Surrogate-model predictions

{"compound": "β-Si3N4", "system": "substitutional B on the Si sublattice paired with C substituting for N", "method": "surrogate HSE06", "neutral-state association energy [eV]": 1.9}
{"compound": "Al2O3", "space_group": "R-3c", "system": "vacancy-mediated Li diffusion, corundum, on Al's site, paired with a vacancy of Al, charge -5", "method": "ML-estimated r2SCAN", "migration enthalpy [eV]": 2.2}
{"compound": "diamond cubic Si", "system": "Au on Si's site next to Pt on Si's site", "method": "estimated HSE06", "remark": "shallow levels aren't counted", "position of the +1/0 level above the VBM [eV]": 0.31}
{"compound": "monoclinic HfO2", "system": "Fe_i-Li_i complex", "method": "ML-predicted HSE06", "remark": "shallow levels aren't counted", "ε(+3/+2) referenced to the valence band edge [eV]": 2.21}
{"compound": "3C-SiC", "space_group": "F-43m", "system": "substitutional S on the C site and I at a site normally held by Si on neighbouring sites", "method": "ML-estimated HSE06", "binding energy (attraction positive) for I_Si(0) + S_C(+2) → I_Si–S_C(+2) [eV]": 0.47}
{"compound": "CaF2", "space_group": "Fm-3m", "system": "Re in interstitial configuration carrying total charge +1, fluorite-type", "method": "ML-predicted HSE06", "long-range migration barrier [eV]": 1.95}
{"compound": "bixbyite In2O3", "system": "Ba_In-F_i pair", "method": "ML-predicted HSE06", "binding energy with pair and constituents neutral [eV]": 0.89}
{"compound": "alpha-quartz SiO2", "space_group": "P3221", "system": "As_O-Ge_Si pair", "method": "ML-HSE06", "remark": "shallow levels aren't counted", "thermodynamic charge transition level (+3/+2) from the valence band [eV]": 0.69}